| formula | theory | intrinsic resistivity at 300 K [μΩ cm] |
|---|---|---|
| rocksalt dysprosium monosulfide | ML-r2SCAN | 23.1 |